Machine-learning estimates, not calculations

Formula, Functional, Remark, Result
Pmmn Cu3Sn(001) on P63mc CdBr2(0001) [4H polytype], ML-estimated r²SCAN+rVV10, this method failed a lab check: work of separation, work per unit area to separate the interface into two free surfaces 0.25 J m⁻²
tetragonal ThOTe(001)/half-Heusler ThNiSn(100) stack, ML-estimated r²SCAN+rVV10, -, work per unit area to separate the interface into two free surfaces 0.94 J m⁻²
monoclinic ZrS3(001)/cubic Lu2O3(110) stack, ML-estimated r²SCAN+rVV10, -, work per unit area to separate the interface into two free surfaces 0.6 J m⁻²
cubic Cu3TaS4(100)/rhombohedral NaYS2(10-14) stack, ML-estimated r²SCAN+rVV10, -, work per unit area to separate the interface into two free surfaces 0.95 J m⁻²
trigonal Ti6O(0001)/bcc V(111) stack, ML-estimated r²SCAN+rVV10, -, work per unit area to separate the interface into two free surfaces 4.47 J m⁻²
Fd-3m YPt2(110) on Fm-3m KCl(110), ML-estimated r²SCAN+rVV10, this method failed a lab check: work of separation, work per unit area to separate the interface into two free surfaces 0.58 J m⁻²
bcc Ta(111)/L12 NbRh3(111) stack, ML-estimated r²SCAN+rVV10, -, work per unit area to separate the interface into two free surfaces 4.69 J m⁻²
Fm-3m YN(100) on R-3m NaErS2(10-14), ML-estimated r²SCAN+rVV10, -, work per unit area to separate the interface into two free surfaces 0.73 J m⁻²
tetragonal Hf2Si(211)/hexagonal Ta2GaC(0001) stack, ML-estimated r²SCAN+rVV10, -, work per unit area to separate the interface into two free surfaces 4.74 J m⁻²
cubic LuRh2(110)/cubic CeO2(110) stack, ML-estimated r²SCAN+rVV10, this method failed a lab check: work of separation, work per unit area to separate the interface into two free surfaces 2.37 J m⁻²
RuAl(110)–ZrO2-ended BaZrO3(001) interface, ML-estimated r²SCAN+rVV10, this method failed a lab check: a work of adhesion's change between two substrates, reversible work per unit area to separate the interface into two free surfaces 1.51 J m⁻²
tetragonal SrGa4(103)/C15 MgCu2(111) stack, ML-estimated r²SCAN+rVV10, -, work per unit area to separate the interface into two free surfaces 2.17 J m⁻²
hexagonal MoN(11-20)/A15 Cr3Si(111) stack, ML-estimated r²SCAN+rVV10, -, work per unit area to separate the interface into two free surfaces 4.75 J m⁻²
hexagonal WB2(0001)/orthorhombic SrSn(010) stack, ML-estimated r²SCAN+rVV10, -, work per unit area to separate the interface into two free surfaces 1.86 J m⁻²
orthorhombic Pd3Te2(110)/hexagonal Re(10-10) stack, ML-estimated r²SCAN+rVV10, -, work per unit area to separate the interface into two free surfaces 3.28 J m⁻²
cubic NbC(100)/tetragonal TiGa3(001) stack, ML-estimated r²SCAN+rVV10, -, work per unit area to separate the interface into two free surfaces 2.36 J m⁻²
C15 YPt2(111)/orthorhombic Ag2SeO4(001) stack, ML-estimated r²SCAN+rVV10, this method failed a lab check: work of separation, work per unit area to separate the interface into two free surfaces 2.83 J m⁻²
cubic LuMg(100)/B2 YAg(111) stack, ML-estimated r²SCAN+rVV10, -, work per unit area to separate the interface into two free surfaces 2.37 J m⁻²
orthorhombic Co2Si(101)/orthorhombic InGaN2(010) [wurtzite (10-10)] stack, ML-estimated r²SCAN+rVV10, this method failed a lab check: work of separation, work per unit area to separate the interface into two free surfaces 2.74 J m⁻²
cubic Ir(111)/orthorhombic AuSn4(010) stack, ML-estimated r²SCAN+rVV10, -, work per unit area to separate the interface into two free surfaces 2.89 J m⁻²
hexagonal NiAs(10-10)/rhombohedral Ba2BiSbO6(11-20) stack, ML-estimated r²SCAN+rVV10, this method failed a lab check: work of separation, work per unit area to separate the interface into two free surfaces 0.85 J m⁻²
cubic Rb2O(110)/rhombohedral Y6WO12(01-12) stack, ML-estimated r²SCAN+rVV10, -, work per unit area to separate the interface into two free surfaces 1.64 J m⁻²
tetragonal TeO2(100)/SiO2(001) [P4_12_12] stack, ML-estimated r²SCAN+rVV10, -, work per unit area to separate the interface into two free surfaces 1.76 J m⁻²
Pm-3m BaSnO3(100) on Pnma SrZrO3(010), ML-estimated r²SCAN+rVV10, -, work per unit area to separate the interface into two free surfaces 3.11 J m⁻²